Neural-network predictions for possibly hypothetical materials (not calculations)

* amorphous As22Sb33Se45: ML-r²SCAN (remark: a learned potential made the glass) low-frequency dielectric constant 24
* non-crystalline B₀.₆₈Ti₀.₃₂O₁.₆₆: ML-r²SCAN (remark: a learned potential made the glass) low-frequency dielectric constant 8
* non-crystalline Sn₀.₅₉Si₀.₂₉Ga₀.₀₆Zn₀.₀₆O₁.₉₁: ML-r²SCAN (remark: a learned potential made the glass) low-frequency dielectric constant 11
* non-crystalline Au₀.₇₁H₀.₂₉ (mass density 1.953 g cm⁻³): ML-r²SCAN (remark: a learned potential made the glass) low-frequency dielectric constant 17
* amorphous Si76Zr24 oxynitride with 15% N: ML-r²SCAN (remark: a learned potential made the glass) low-frequency dielectric constant 7.1
* non-crystalline Zr₀.₆₉H₀.₃₁ (mass density 2.329 g cm⁻³): ML-r²SCAN (remark: a learned potential made the glass) low-frequency dielectric constant 17
* non-crystalline Al₀.₅₆La₀.₂₈Ti₀.₁₆O₁.₅₈: ML-r²SCAN (remark: a learned potential made the glass) low-frequency dielectric constant 15
* non-crystalline Hf₀.₃₈La₀.₃₃Al₀.₁₉Lu₀.₁O₁.₆₉: ML-r²SCAN (remark: a learned potential made the glass) low-frequency dielectric constant 19
* non-crystalline Si₀.₅₁Ge₀.₄₉O₂: ML-r²SCAN (remark: a learned potential made the glass) low-frequency dielectric constant 4.6
* non-crystalline Al₀.₈Ba₀.₁₆La₀.₀₄O₁.₄₂: ML-r²SCAN (remark: a learned potential made the glass) low-frequency dielectric constant 10
* amorphous Zn69Ga31 oxide: ML-r²SCAN (remark: a learned potential made the glass) low-frequency dielectric constant 12
* amorphous Ge31In12Se33Te24: ML-r²SCAN (remark: a learned potential made the glass) low-frequency dielectric constant 22
* amorphous Zr36P30Se34: ML-r²SCAN (remark: a learned potential made the glass) low-frequency dielectric constant 22
* non-crystalline Ge₀.₁₂Te₀.₂₁Se₀.₆₇: ML-r²SCAN (remark: a learned potential made the glass) low-frequency dielectric constant 13
* amorphous Si33La29B20Sr18 oxide: ML-r²SCAN (remark: a learned potential made the glass) low-frequency dielectric constant 12
* non-crystalline Ge₀.₁₂Sb₀.₀₉Se₀.₇₉: ML-r²SCAN (remark: a learned potential made the glass) low-frequency dielectric constant 11
* non-crystalline Nb₀.₅₁Ti₀.₃₂Ta₀.₁₁Zr₀.₀₆O₂.₃₁: ML-r²SCAN (remark: a learned potential made the glass) low-frequency dielectric constant 25
* non-crystalline In₀.₄₈Si₀.₃₇B₀.₁₅O₁.₆₈₅: ML-r²SCAN (remark: a learned potential made the glass) low-frequency dielectric constant 9
* non-crystalline hafnium aluminum tellurium oxynitride (Al/(Hf+Al+Te) = 0.11, Te/(Hf+Al+Te) = 0.07, N/(N+O) = 0.34): ML-r²SCAN (remark: a learned potential made the glass) low-frequency dielectric constant 22
* amorphous Zn41Ge35Sn24 oxide: ML-r²SCAN (remark: a learned potential made the glass) low-frequency dielectric constant 12
* amorphous Si30Ge19Te51: ML-r²SCAN (remark: a learned potential made the glass) low-frequency dielectric constant 15
* amorphous C75H25 at 2.191 g/cm³: ML-r²SCAN (remark: a learned potential made the glass) low-frequency dielectric constant 9
* a-Mg₀.₆₂Ge₀.₂₁As₀.₁₇: ML-r²SCAN (remark: a learned potential made the glass) low-frequency dielectric constant 15
* non-crystalline Sb₀.₁₁S₀.₈₉: ML-r²SCAN (remark: a learned potential made the glass) low-frequency dielectric constant 7.1
* amorphous Zr71Ni18Nb11 oxide: ML-r²SCAN (remark: a learned potential made the glass) low-frequency dielectric constant 23
* non-crystalline P₀.₆₂Si₀.₂Zn₀.₁₈O₂.₁₃: ML-r²SCAN (remark: a learned potential made the glass) low-frequency dielectric constant 5.2
* non-crystalline Hf₀.₄₅Te₀.₃₁S₀.₂₄: ML-r²SCAN (remark: a learned potential made the glass) low-frequency dielectric constant 19
* amorphous B67H33 at 1.790 g/cm³: ML-r²SCAN (remark: a learned potential made the glass) low-frequency dielectric constant 9
* non-crystalline Ge₀.₁₉As₀.₃Se₀.₂₂S₀.₂₉: ML-r²SCAN (remark: a learned potential made the glass) low-frequency dielectric constant 9
* non-crystalline Sb₀.₀₃Te₀.₁₆Se₀.₈₁: ML-r²SCAN (remark: a learned potential made the glass) low-frequency dielectric constant 14
* non-crystalline hafnium lutetium oxynitride (Lu/(Hf+Lu) = 0.2, N/(N+O) = 0.67): ML-r²SCAN (remark: a learned potential made the glass) low-frequency dielectric constant 24
* amorphous Si60Ca40 oxynitride with 17% N: ML-r²SCAN (remark: a learned potential made the glass) low-frequency dielectric constant 9